According to ML-r²SCAN, Sc₃SiCl₃ (I4₁32) has a net moment of 0.000 μB/atom. According to ML-r2SCAN+U, Pb2V5O8(PO4)4 (Cm) has a distance to the next conduction band of its spin of 0.03 eV. According to ML-r²SCAN, Hf₂Ru₅GeB₂ (P4/mbm) has an interband ε2 (5 eV) of 13.7. According to ML-HSE, K2BeAsH (P21) has a predicted least direct gap of 2.97 eV. At the ML-r²SCAN level, Pr2Co3Ge (P63/mmc) shows a lowest plasmon of 14.2 eV. At the ML-r²SCAN level, CaSc₇Zn₉AgRh₄ (Cmmm) shows an interband ε2 (1.25 eV) of 25.4. At the ML-r2SCAN+U level, Zn₂CaCuCo₂F₁₄ (P2/m) shows a distance to the next valence band of its spin of 0.017 eV. According to ML-r²SCAN, Ni₃Rh₂Ir₂ (C2/m) has an interband ε2 (5 eV) of 5.26. According to ML-r2SCAN+rVV10, orthorhombic BaAg₂(011) on top of orthorhombic KNbO₃(010) has an interface dipole of -2.11 eV. At the ML-HSE level, AlTiTaO₆ (P4₂nm) shows an electronic polarisability of 12.4 Å³ per formula unit. At the ML-r²SCAN level, Ag14ZnGa (Amm2) shows a formation energy with spin-orbit coupling of 0.01 eV/atom. At the ML-r²SCAN level, IrPd₇ (Fm-3m) shows a reflectance (450 nm) of 69.0 %. At the ML-r2SCAN+rVV10 level, Fr₄K₇Tl₂Br₁₃ (P-1) shows an electron density of states mass of 1.05 m_e. According to ML-r²SCAN, gallium niobate (Pna2₁) has a distance to the next conduction band of 0.03 eV. At the ML-r²SCAN level, Rb₃PtCl₇ (Cm) shows a largest clamped film e31f of 0.079 C/m². According to ML-r²SCAN, Ta₂NbSi₆ (C222) has a density of 8.00 g/cm³. According to ML-r²SCAN, LaGa₅WO (Pbam) has a Poisson ratio of 0.238. According to ML-r²SCAN, ZnTa8C4In8 (R-3m) has an elastic constant (C44) of 49.0 GPa. According to ML-r²SCAN, ordered Ba₀.₈Ca₁.₂MgTl₃F₉ (P1) has a r2SCAN gap without the coupling of 4.21 eV. At the ML-r²SCAN level, Sc₄Pt₂GaSn (P-6m2) shows a resistivity times mean free path along worst axis of 50 ×10⁻¹⁶ Ω m². At the ML-r2SCAN+rVV10 level, Mg₃Cd₃Te₄S₂ (P3m1) shows a vibrational free energy (600 K) of -191 meV/atom. At the ML-r²SCAN level, Ba₃SnGe₂IrO₁₁ (P1) shows a zero point energy of 61.2 meV/atom. At the ML-r²SCAN level, Gd₂ScMg₅ (P2₁/m) shows a resistivity times mean free path along best axis of 23.9 ×10⁻¹⁶ Ω m². At the ML-r²SCAN level, Pd4Pt5Al4 (I4/m) shows a resistivity times mean free path of 16.3 ×10⁻¹⁶ Ω m².